Estimates for ideal, clean interfaces

P63/mmc Ru(0001) on C2/c Al2Ge2O7(100) was studied in surrogate r2SCAN+rVV10 (remark: this method failed a lab check: work of separation), where its W_sep equals 1.3 J/m2. Fe(110) bonded to MoO₂(1̄01) (tugarinovite structure) was studied in surrogate r2SCAN+rVV10 (remark: this method has passed no lab check, and failed one on pairs that react), where its W_sep equals 2.3 J/m2. Within surrogate r2SCAN+rVV10, Cu₃Au(111) bonded to Ca-ended CaSnO₃(010) (orthorhombic perovskite structure) (remark: this method failed a lab check: a work of adhesion's change between two substrates) is found to have a W_sep of 1 J/m2. P63/mmc AuSn(10-11) on Pmn21 Te2SO7(010) was studied in surrogate r2SCAN+rVV10 (remark: this method failed a lab check: work of separation), where its W_sep equals 0.2 J/m2. a film of orthorhombic ZrGe₂(010) on tetragonal CuAl₂(211) was studied in surrogate r2SCAN+rVV10, where its W_sep equals 2.6 J/m2. Within surrogate r2SCAN+rVV10, a film of orthorhombic LaScO₃(100) on rhombohedral RbHoO₂(101̄1) is found to have a W_sep of 1.1 J/m2. Fm-3m Ag(100) on P63/mmc VP(10-10) was studied in surrogate r2SCAN+rVV10, where its W_sep equals 1.8 J/m2. Fm-3m TiC(100) on P4/nmm Ta2Se(001) was studied in surrogate r2SCAN+rVV10, where its W_sep equals 0.5 J/m2. a film of cubic ThN(110) on hexagonal Zr(101̄1) was studied in surrogate r2SCAN+rVV10, where its W_sep equals 2.9 J/m2. Within surrogate r2SCAN+rVV10, a film of cubic LaMg₂(110) on rhombohedral KYS₂(101̄4) (remark: this method failed a lab check: work of separation) is found to have a W_sep of 0.8 J/m2. Within surrogate r2SCAN+rVV10, Pm-3m BaSnO3(100) on P-62m CaAgAs(10-10) is found to have a W_sep of 2.4 J/m2. Sr(001) on Ta-ended TaN(10−11) (tungsten carbide structure) was studied in surrogate r2SCAN+rVV10 (remark: this method has passed no lab check, and failed one on pairs that react), where its W_sep equals 1.8 J/m2. P42/mnm IrO2(100) on Im-3m Fe(100) was studied in surrogate r2SCAN+rVV10, where its W_sep equals 3.6 J/m2. AgMg(110) bonded to B-ended VB₂(0001) (aluminium diboride structure) was studied in surrogate r2SCAN+rVV10 (remark: this method has passed no lab check, and failed one on pairs that react), where its W_sep equals 2.7 J/m2. a film of fluorite-type NiSi₂(111) on cubic LaSb(100) was studied in surrogate r2SCAN+rVV10, where its W_sep equals 1.3 J/m2. Within surrogate r2SCAN+rVV10, a film of orthorhombic Na₂PtO₂(011) on rhombohedral KErS₂(101̄4) is found to have a W_sep of 0.6 J/m2. Within surrogate r2SCAN+rVV10, a film of α-Pt₂Si(100) on tetragonal Si₃Ge(210) [diamond structure (310)] (remark: this method failed a lab check: work of separation) is found to have a W_sep of 2.5 J/m2. Within surrogate r2SCAN+rVV10, a film of fluorite ThO₂(110) on orthorhombic Sb₂Se₃(100) is found to have a W_sep of 0.4 J/m2. Within surrogate r2SCAN+rVV10, a film of fcc Pb(111) on orthorhombic Co₂Si(100) is found to have a W_sep of 2.6 J/m2. a film of β-Mo₂N(101) on cuprite Cu₂O(110) was studied in surrogate r2SCAN+rVV10 (remark: this method failed a lab check: work of separation), where its W_sep equals 3.7 J/m2. a film of delafossite PtCoO₂(0001) on B1 NaI(100) was studied in surrogate r2SCAN+rVV10 (remark: this method failed a lab check: work of separation), where its W_sep equals 1.4 J/m2. Within surrogate r2SCAN+rVV10, a film of hexagonal V₂AlC(101̄0) on MAX-phase V₂GaC(101̄0) is found to have a W_sep of 5 J/m2. Pm-3m PrB6(111) on P63/mmc Zr(0001) was studied in surrogate r2SCAN+rVV10, where its W_sep equals 3.4 J/m2. Within surrogate r2SCAN+rVV10, a film of cubic Ir(111) on cubic SrTl(110) is found to have a W_sep of 3 J/m2. a film of B2 VTc(100) on cubic Mo₃Ge(100) was studied in surrogate r2SCAN+rVV10, where its W_sep equals 5.2 J/m2. Within surrogate r2SCAN+rVV10, a film of hexagonal LaCu₂(0001) on hexagonal Pd₂Ge(112̄1) is found to have a W_sep of 2.5 J/m2. Fm-3m TiC(100) on I4/mmm Gd2BiO2(101) was studied in surrogate r2SCAN+rVV10, where its W_sep equals 1.7 J/m2. a film of B2 YAg(100) on rock-salt TbAs(100) was studied in surrogate r2SCAN+rVV10, where its W_sep equals 2.2 J/m2. a film of orthorhombic ScGe(010) on tetragonal CuInSe₂(110) was studied in surrogate r2SCAN+rVV10 (remark: this method failed a lab check: work of separation), where its W_sep equals 1.4 J/m2. Within surrogate r2SCAN+rVV10, a film of hexagonal NdGa₂(0001) on cubic Cu₃Au(110) is found to have a W_sep of 2.9 J/m2. Within surrogate r2SCAN+rVV10, a film of tetragonal Ca₄As₂O(001) on half-Heusler TaRuSb(110) is found to have a W_sep of 1.2 J/m2. Within surrogate r2SCAN+rVV10, a film of cubic LiCl(100) on tetragonal CuAlS₂(101) is found to have a W_sep of 0.2 J/m2.